crystal; symmetry; functional; result
ZnInGeAs₃; No. 20; ML-r2SCAN+rVV10 shifted to the HSE06 gap; refractive index n_c at 589 nm 4.26
CoSbS₂; No. 166; ML-r2SCAN+rVV10; DOS at the Fermi level 0.161 per eV per atom
monoclinic SrBi₂O₄(100)/cubic GaAs(110) heterojunction; -; ML-r2SCAN+rVV10 with HSE06 band edges; conduction band offset of the film with respect to the substrate 0.49 eV
CoZrCrO₆; No. 102; ML-r2SCAN+U and HSE06; largest electromechanical coupling k_t² 0.68 %